formula	symmetry	system	method	close anti-site pair energy [eV]
Zr$_4$GaC$_2$P	P$\bar{6}$m2	single Ga ↔ Zr site swap, charge: 0	ML-DFT (r2SCAN)	4.2
(Ag$_3$O)$_2$MgHg$_2$(SO$_4$)$_6$·2H$_2$O	P1	single Mg ↔ Hg site swap, charge: 0	ML-r2SCAN+rVV10	0.0
intermetallic CuAl	Pm$\bar{3}$m	single Al ↔ Cu site swap, charge: 0	ML-DFT (r2SCAN)	0.9
LiNi2As	Fm-3m	Ni and Li on each other's sites, charge: 0	ML-DFT (r2SCAN)	0.9
CaGa$_4$O$_7$ (calcium gallium oxide)	P$\bar{1}$	single Ca ↔ Ga site swap, charge: 0	ML-DFT (r2SCAN)	2.4
AuCu	R-3m	Cu and Au on each other's sites, charge: 0	ML-DFT (r2SCAN)	0.2
copper pyrovanadate (Cu$_2$V$_2$O$_7$)	P2$_1$/c	single Cu ↔ V site swap, charge: 0	ML-r2SCAN+U	2.5
Gd2O3	R-3c	O and Gd on each other's sites, charge: 0	ML-DFT (r2SCAN)	10.1
ScTi$_7$Ta$_8$C$_{16}$ (scandium titanium tantalum carbide)	P$\bar{1}$	single Ta ↔ C site swap, charge: 0	ML-DFT (r2SCAN)	10.1
intermetallic ZnRu$_2$	Fm$\bar{3}$m	single Zn ↔ Ru site swap, charge: 0	ML-DFT (r2SCAN)	0.3
Hf$_{12}$N$_{13}$ (hafnium nitride)	I4/m	single Hf ↔ N site swap, charge: 0	ML-DFT (r2SCAN)	9.8
intermetallic TaAg$_2$	Immm	single Ag ↔ Ta site swap, charge: 0	ML-DFT (r2SCAN)	1.3
Cu3TmS4	Pmn21	Tm and Cu on each other's sites, charge: 0	ML-DFT (r2SCAN)	1.2
Ni2W(CO)8	I4/mcm	Ni and W on each other's sites, charge: 0	ML-DFT (r2SCAN)	3.2
Sr$_3$Zr$_2$Ge$_4$ (strontium zirconium germanide)	C2/m	single Zr ↔ Ge site swap, charge: 0	ML-DFT (r2SCAN)	2.8
Sc$_2$Pa$_3$Ni$_{10}$RuO$_{24}$	P$\bar{1}$	single Ni ↔ Ru site swap, charge: 0	ML-r2SCAN+U	0.3
CoO4Ta	P2/c, #13	Co–Ta antisite pair, charge: 0	ML-DFT (r2SCAN)	1.8
Zr2Co12As7	P-6	Co and Zr on each other's sites, charge: 0	ML-DFT (r2SCAN)	2.3
Ag3VO4	C2/c	Ag and V on each other's sites, charge: 0	ML-DFT (r2SCAN)	3.3
Pr2Th4Ag2Pd3	Cm	Pd and Ag on each other's sites, charge: 0	ML-DFT (r2SCAN)	0.0
Sr$_2$Lu$_2$O$_5$ (strontium lutetium oxide)	C2	single Sr ↔ O site swap, charge: 0	ML-DFT (r2SCAN)	9.0
C5H12CuN2O4	P-1	Cu and N on each other's sites, charge: 0	ML-DFT (r2SCAN)	2.2
intermetallic Mn$_5$Al$_8$	I$\bar{4}$3m	single Al ↔ Mn site swap, charge: 0	ML-DFT (r2SCAN)	0.3
intermetallic Ba$_6$Pt	Pnma	single Pt ↔ Ba site swap, charge: 0	ML-DFT (r2SCAN)	2.7